Task: estimate the ML-r2SCAN+rVV10 with HSE06 band edges result for Cu(001) on CaSnO3(001) (orthorhombic perovskite structure).
Answer: electron barrier 0.78 eV

Q: What does ML-HSE06 on a learned potential's paths give for S_i migration in In2Bi6Se9S3 (Cc) (path: the easiest)?
A: The migration barrier is 0.65 eV.

Task: estimate the ML-HSE06 hybrid DFT result for SiH4Se (Amm2).
Answer: estimated band gap 4.27 eV

Q: What does ML-r2SCAN meta-GGA give for BaZn2P2 (Pnma) (remark: without LO-TO splitting)?
A: The top optical phonon is 327 cm⁻¹.

Q: What does ML-r2SCAN+rVV10 with HSE06 band edges give for LaN(100) on top of MgTe2(100)?
A: The valence offset (film less substrate) is 0.74 eV.

Q: What does ML-r2SCAN meta-GGA give for Y6Si5In (Immm)?
A: The shear modulus is 45.9 GPa.

Task: estimate the ML-r2SCAN+rVV10 with HSE06 band edges result for tetragonal GeO2(110) on top of CsS(101), fit 3.
Answer: valence offset (film less substrate) -3.43 eV

Q: What does ML-r2SCAN meta-GGA give for Sc3AsS3 (P41)?
A: The shear modulus is 48.3 GPa.

Task: estimate the ML-r2SCAN+rVV10 result for Rb2SnS3 (C2/m).
Answer: hole mass 2.89 m_e

Task: estimate the ML-r2SCAN+rVV10 result for a neutral Se vacancy in WSeS (R3m) (Se-rich).
Answer: defect formation energy 2.96 eV

Q: What does ML-DD-RSH-CAM give for arsenic at the sulfur position in SrS3 (Aea2) (remark: further charges may be stable)?
A: The transition level above valence band (+1/0) is 0.37 eV.

Task: estimate the ML-r2SCAN+rVV10 result for Tl2HgCl2F2 (I4/mmm).
Answer: mean electron mass 0.55 electron masses

Q: What does ML-r2SCAN, quasi-harmonic to first order give for Pb2InTaO6 (C2/m)?
A: The mean linear thermal expansion at 300 K by r2SCAN is 7.9 10⁻⁶/K.

Task: estimate the ML model of a dielectric-dependent hybrid with spin–orbit coupling result for BaHf0.25Ge0.75O3/PbHf0.5Ti0.5O3 grown on SrTiO3(001) (remark: this method failed a lab check).
Answer: electron barrier from the first layer into the second 0.41 eV

Q: What does ML-r2SCAN meta-GGA give for amorphous Si74Sr15Al11 oxide (remark: a learned potential made the glass)?
A: The formation energy is -3.02 eV/atom.

Task: estimate the ML-r2SCANh result for Sr4HfZr3O12 (P-1) (remark: without LO-TO splitting).
Answer: top optical phonon 814 cm⁻¹

Q: What does ML-r2SCAN meta-GGA give for Cs6K3Pu4Np2O21 (I4/m)?
A: The estimated band gap is 0.47 eV.

Q: What does ML-r2SCAN meta-GGA give for Rb3AgO2 (P-4m2)?
A: The static permittivity is 7.8.

Task: estimate the ML-r2SCAN meta-GGA result for Fe64B23Co9Mo4 glass (remark: a learned potential made the glass).
Answer: density 7.56 g/cm³

Q: What does ML-r2SCAN meta-GGA give for the RhGa/Si(110) interface, with Hf segregated at the interface?
A: The interface energy is 0.06 J/m².

Task: estimate the ML-r2SCAN+rVV10 result for Sb42S30As28 glass (remark: a learned potential made the glass).
Answer: density 4.85 g/cm³

Task: estimate the ML-r2SCAN+rVV10 result for C15H14N3O2Pd (P-1).
Answer: mean electron mass 7.8 electron masses

Q: What does an ML model of a dielectric-dependent hybrid with spin–orbit coupling give for La0.5Bi0.5AlO3/La0.5Bi0.5GaO3 grown on LaAlO3(001) (remark: this method failed a lab check)?
A: The electron barrier from the first layer into the second is 0.30 eV.

Q: What does ML-r2SCAN+rVV10 give for C14H14IN3O2 (P-1)?
A: The bulk modulus is 12.6 GPa.

Q: What does ML-r2SCAN meta-GGA give for NbPd3O7 (I-4)?
A: The energy of formation is -1.17 eV per atom.

Q: What does ML-r2SCAN+rVV10 give for MgO(100)/NaInSe2(10-14) (remark: this method failed a lab check)?
A: The work of separation is 0.46 J/m².

Task: estimate the ML-r2SCAN meta-GGA result for a (102)-oriented surface of SrAs2 (P21/m).
Answer: work function 3.41 eV

Q: What does ML-r2SCAN meta-GGA give for ScMnAu4Al2 (P4/mmm)?
A: The estimated band gap is 0.00 eV.

Q: What does ML-r2SCAN+rVV10 give for HfSe2(0001)/ZrSi2(010) (remark: this method failed a lab check)?
A: The work of separation is 1.34 J/m².

Task: estimate the ML-r2SCAN+rVV10 with HSE06 band edges result for Pnma ThS2(100) on Pbca PdS2(001).
Answer: valence offset (film less substrate) -1.26 eV

Q: What does ML-r2SCAN meta-GGA give for CaAu3Sn (P4/nmm)?
A: The energy of formation is -0.46 eV per atom.

Task: estimate the ML-RPBE result for a (100)-oriented surface of CrCo7SiPt7Rh7 (P42mc).
Answer: adsorption energy of CO by RPBE -1.59 eV